Surrogate-model predictions

| Crystal | Theory | Remark | Work per unit area to separate the interface into two free surfaces [J/m²] |
|---|---|---|---|
| Fddd TiGe2 (010)/P4/mbm Ta3B2 (110) junction | surrogate r²SCAN+rVV10 | - | 4.01 |
| Fm-3m Pd (100)/P-4m2 InGaSb2 (100) [zincblende (110)] junction | surrogate r²SCAN+rVV10 | this method failed a lab check: work of separation | 2.93 |
| Fm-3m Cu(100) on Pnma NaMgF3(101) | surrogate r²SCAN+rVV10 | this method failed a lab check: work of separation | 0.54 |
| C2/m Pt3Si (11-1)/P4/mmm TiAl (110) junction | surrogate r²SCAN+rVV10 | - | 4.3 |